Estimates, from a fitted model

For each compound: ML-estimated temperature of fusion [K]; ML-estimated enthalpy of formation [eV/atom]; ML-estimated maximum zone-centre phonon frequency [cm⁻¹]
Rb2Sr2CaF8: 1400 -3.80 408
CFN: 190 -0.33 2383
P-3 Tl2Ge(AsS3)2: 700 -0.32 409
AsCl5: 250 -0.59 470
Zr2Hg: 1600 -0.24 198
As2MoO6: 820 -1.61 958
NaLuF4 (P31, #144): 1200 -3.97 456
ScBr3: 1000 -1.99 283
WF5 (C2/m, #12): 520 -2.56 765
SrClI: 980 -2.44 187
NaCsBr2: 850 -1.98 142
PdW7: 2800 0.06 249
ErScO3: 2400 -3.94 663
CePt4: 2100 -0.74 208
CsPd: 800 -0.08 221
NaGe2: 800 -0.13 259